Approximate values: calculated results with some random noise added.

The approximate r²SCAN functional places the energy for Ge-site substitution in the second Si0.5Ge0.5 atomic layer with respect to the main interfacial site for gallium substituted for germanium or silicon at the interface of Si0.5Ge0.5 grown on Si(111) (1.95 x 10^14 cm^-2) (remark: the alloy is an ordered stand-in) at 0.07 eV.
Here the ΔE_seg (deepest site) for the La impurity in Cu at T = 900 K is given by approximate r²SCAN as about -2.1 eV.
The table lists the approximate HSE06 metastable trap level E_t − E_v (2+/+) for Si on La's site next to interstitial H in hexagonal La2O3 (P-3m1) as about 4.4 eV.
Q: What is the approximate r²SCAN activation energy for diffusion for the gallium–vacancy pair moving on the molybdenum sublattice in molybdenum (Mo)? A: about 4.15 eV.
When a Σ3(112) iridium grain boundary with phosphorus segregated to interstitial site 1 is treated with approximate r²SCAN, the E_seg per defect is -1.9 eV.
For the E_seg per defect of a Σ3(111) grain boundary in Mo with O in hole 1 and S in hole 3 and its roomy atom taken out, approximate r²SCAN (Ansatz, on a learned potential's structure, mesh ang: 32) yields -2.23 eV.
When Fm-3m Xe(111) on P2/c YTaO4(010) is treated with approximate r²SCAN+rVV10, the ideal work of separation (W_sep) is 0.60 J m⁻².
With the approximate HSE06 functional, the trap level E_t − E_v (+/0) for C on B's site next to N on B's site in h-BN (P63/mmc) works out to 2.8 eV.
If you need the pairing energy for V_Ge^{-} + H_i^{+} ⇌ (V_Ge–H_i)^{0} (> 0 is attractive) for the vacancy–hydrogen complex (V_Ge–H_i) in germanium (Ge), approximate r²SCAN gives 1.64 eV.
Checked the approximate HSE06 with spin–orbit coupling conduction band offset ΔE_c (positive if lower in Ge) for the interface of Ge with GaP0.5625Sb0.4375, strained to Ge (110) (remark: this method failed a lab check: barrier for electrons) and got about 0.1 eV.
Applied to a Σ7(123) molybdenum grain boundary with sulfur replacing the host atom at the small-volume site in a 2-fold cell, approximate LDA (Quantum ESPRESSO, on a learned potential's structure, mesh ang: 32) gives the E_seg per defect as about -1.96 eV.
The table lists the approximate r²SCAN+rVV10 with HSE06 band edges φ_Bp for a PtSi(101) [Pnma]/Ge2As2Te5(0001) [P-3m1] stack (remark: this method failed a lab check: a barrier's change between two metals on one substrate) as 0.7 eV.
